Approximate values: calculated results with some random noise added.

For the crystalline MoAlN₂/Al₂O₃ interface (remark: a learned potential made the glass), approximate r2SCAN gives the ideal work of separation with unrelaxed surfaces as 2.3 J/m².
At the approximate r2SCAN+rVV10 level, the work of separation without relaxation for 1L-SnO in contact with TiC (100) is 1.41 J/m².
As for monolayer WSSe (Se side down) on Ru(10-11), the work of separation without relaxation with approximate r2SCAN+rVV10 comes out at 1.0 J/m².
Within the approximate r2SCAN+rVV10 approximation, the work of separation without relaxation for 1L-MoS₂ in contact with RhTe₂ takes the value about 0.6 J/m².
With approximate r2SCAN, the ideal work of separation with unrelaxed surfaces for largely disordered ZnZr on amorphous ZrO2 (remark: a learned potential made the glass) is 3.69 J/m².
Within approximate r2SCAN+rVV10, the work of separation without relaxation for 1L-WSe₂ in contact with Ru (10-10) comes to about 0.9 J/m².
As for the GaW/ZrO₂ interface (remark: a learned potential made the glass), the ideal work of separation with unrelaxed surfaces with approximate r2SCAN comes out at 0.92 J/m².
Approximate r2SCAN+rVV10 | monolayer WSe2 on Re(10-10) | work of separation without relaxation | 1.5 J/m²
For Sr3Cd on amorphous Al2O3 (remark: a learned potential made the glass), we find the approximate r2SCAN ideal work of separation with unrelaxed surfaces to be 3.29 J/m².
Evaluating the ideal work of separation with unrelaxed surfaces for the crystalline Hf₃NbN₄/Al₂O₃ interface, interfacial oxygen 4.5 nm⁻² (remark: a learned potential made the glass) with approximate r2SCAN gives about 4.8 J/m².
In the approximate r2SCAN description of the crystalline IrMo/Al₂O₃ interface, interfacial oxygen 4.5 nm⁻² (remark: a learned potential made the glass), the ideal work of separation with unrelaxed surfaces is about 1.83 J/m².
With the approximate r2SCAN functional, the ideal work of separation with unrelaxed surfaces for the crystalline CrW/Al₂O₃ interface, interfacial oxygen 7 nm⁻² (remark: a learned potential made the glass) works out to about 1.86 J/m².
In the approximate r2SCAN description of the Hf₃Al/HfO₂ interface (remark: a learned potential made the glass), the ideal work of separation with unrelaxed surfaces is about 2.98 J/m².
For Ag on amorphous HfO2 (remark: a learned potential made the glass), approximate r2SCAN gives the ideal work of separation with unrelaxed surfaces as about 0.99 J/m².
The approximate r2SCAN+rVV10 functional places the work of separation without relaxation for 1L-GeSe in contact with Ti₂CCl₂ at 0.3 J/m².
The approximate r2SCAN+rVV10 functional places the work of separation without relaxation for 1L-HfS₂ in contact with Ir (100) (remark: the sheet didn't stay whole) at 2.75 J/m².
The approximate r2SCAN result for the ideal work of separation with unrelaxed surfaces of the crystalline Re₃W/ZrO₂ interface (remark: a learned potential made the glass) is 2.5 J/m².
Result for the crystalline PdW/ZrO₂ interface, interfacial oxygen 2 nm⁻² (remark: a learned potential made the glass), approximate r2SCAN level, ideal work of separation with unrelaxed surfaces: 3.1 J/m².
